Within ML-HSE06 hybrid DFT, Na$_2$Al$_2$Hf$_3$O$_{10}$ (Fdd2, orthorhombic) is found to have a refractive index of 1.82.